A fitted model's guesses (not first-principles results)

* amorphous Al59Si24Ca17 oxide: ML-r²SCAN (remark: a learned potential made the glass) ε(0) 7.8
* amorphous SiO2/HfO2 with an oxide layer of 50% Ag and 50% V: ML-r²SCAN (remark: a learned potential made the glass; this method failed a lab check; the HfO2 is largely crystalline) gate threshold voltage shift -0.616 V
* ordered CdTe$_{0.2}$S$_{0.8}$ (space group P3m1, trigonal): ML-r²SCAN predicted VBM–CBM gap 0.23 eV
* AgScTi$_2$O$_6$ (space group P2$_1$/m, monoclinic): ML-r²SCAN formation energy -2.94 eV per atom
* FrCo(TeO$_4$)$_2$ (space group P-1, triclinic): ML-HSE06 predicted VBM–CBM gap 2.78 eV
* Na$_5$SiAs$_3$ (space group P2$_1$/c, monoclinic): ML-HSE06 predicted VBM–CBM gap 1.62 eV
* Ta3Au on AlP(001): ML-r2SCAN with HSE06 band edges (remark: this method failed a lab check) electron injection barrier 0.57 eV
* Sr$_5$ScCu$_4$Ni (space group Cm, monoclinic): ML-r²SCAN predicted VBM–CBM gap 0.00 eV
* As$_2$S$_3$O$_{12}$ (021) surface (space group P2$_1$/c, monoclinic): ML-r2SCAN+rVV10 surface energy per unit area 0.25 J/m²
* C$_{15}$H$_{19}$IN$_2$O$_2$S (space group P-1, triclinic): ML-r2SCAN+rVV10 predicted VBM–CBM gap 3.18 eV
* La$_2$Pd$_5$Ga (space group I4mm, tetragonal): ML-r²SCAN predicted VBM–CBM gap 0.00 eV
* a-Hf$_{0.56}$Ta$_{0.3}$Ge$_{0.14}$O$_{2.15}$: ML-r2SCAN with HSE06's shift (remark: a learned potential made the glass; this method failed a lab check) predicted E$_g$ (Tauc) 4.98 eV
* AlInCu$_3$Tc$_2$Bi (space group Fm-3m, cubic): ML-r2SCAN+rVV10 formation energy 0.09 eV per atom
* Si–Si$_{0.3}$Ge$_{0.7}$O$_2$ interface: ML-r2SCAN with hybrid band edges (remark: a learned potential made the glass; this method failed a lab check) band offset CBM(Ge$_{0.7}$Si$_{0.3}$O$_2$) − CBM(Si) 1.29 eV
* B$_8$Co$_{28}$Fe$_{52}$Hf$_{12}$ metallic glass: ML-r²SCAN (remark: a learned potential made the glass) density (d) 9.22 g/cm3
* SrCu$_2$AlS$_4$ (space group I-42m, tetragonal): ML-r²SCAN predicted VBM–CBM gap 0.00 eV